crystal & symmetry & method & predicted E$_{g}$ (direct) [eV] \\
\hline
Sc3GaO6 & R-3 & ML-DFT-HSE06 & 6.46 \\